Hf₀.₅₂Al₀.₂₁Nb₀.₁₅Sc₀.₁₂O₁.₉₁ glass; ML-r²SCAN+rVV10 (remark: a learned potential made the glass); volumetric mass density 7.05 g/cm^3
non-crystalline Al₇₈Ni₁₇W₅; ML-DFT-r2SCAN (remark: a learned potential made the glass); volumetric mass density 4.53 g/cm^3
Bi₀.₆₆Al₀.₂₃B₀.₁₁O₁.₅ glass; ML-r²SCAN+rVV10 (remark: a learned potential made the glass); volumetric mass density 7.20 g/cm^3
Ta₀.₅₅Ge₀.₄₅O₂.₂₇₅ glass; ML-r²SCAN+rVV10 (remark: a learned potential made the glass); volumetric mass density 5.94 g/cm^3
Ge₃₁Sn₅Te₆₄ glass; ML-r²SCAN+rVV10 (remark: a learned potential made the glass); volumetric mass density 5.53 g/cm^3
amorphous In13Ta10As14Se63; ML-r²SCAN+rVV10 (remark: a learned potential made the glass); volumetric mass density 5.46 g/cm^3
Ge₃₇S₁₉Se₄₄ glass; ML-r²SCAN+rVV10 (remark: a learned potential made the glass); volumetric mass density 3.93 g/cm^3
Ge₀.₄₃Nb₀.₄₃Ti₀.₁₄O₂.₂₁₅ glass; ML-r²SCAN+rVV10 (remark: a learned potential made the glass); volumetric mass density 3.93 g/cm^3
non-crystalline Co₈₁P₁₉; ML-DFT-r2SCAN (remark: a learned potential made the glass); volumetric mass density 8.19 g/cm^3
La₀.₇₅Zn₀.₂₅O₁.₃₇₅ glass; ML-r²SCAN+rVV10 (remark: a learned potential made the glass); volumetric mass density 6.15 g/cm^3
amorphous Ba59Na30P11 oxide; ML-r²SCAN+rVV10 (remark: a learned potential made the glass); volumetric mass density 4.89 g/cm^3
non-crystalline Fe₇₂Ge₁₁P₁₇; ML-DFT-r2SCAN (remark: a learned potential made the glass); volumetric mass density 7.27 g/cm^3
SiZrTiOx glass (Si:Zr:Ti = 50:26:24); ML-r²SCAN+rVV10 (remark: a learned potential made the glass); volumetric mass density 3.34 g/cm^3
non-crystalline Co₉Fe₅₅Mo₃₀Zr₆; ML-DFT-r2SCAN (remark: a learned potential made the glass); volumetric mass density 8.57 g/cm^3
Se₀.₇₅As₀.₂₅ glass; ML-r²SCAN+rVV10 (remark: a learned potential made the glass); volumetric mass density 4.33 g/cm^3
Ge₂₂Se₆₅Zn₁₃ glass; ML-r²SCAN+rVV10 (remark: a learned potential made the glass); volumetric mass density 4.34 g/cm^3